Approximate values from a learned model for known or invented materials (not first-principles results)

crystal	theory	work per unit area to rigidly separate the interface [J/m2]
ML WSSe (Se side down) in contact with In (001)	ML-r2SCAN+rVV10	0.4
ML ZrSe2 in contact with Sb (0001)	ML-r2SCAN+rVV10	0.3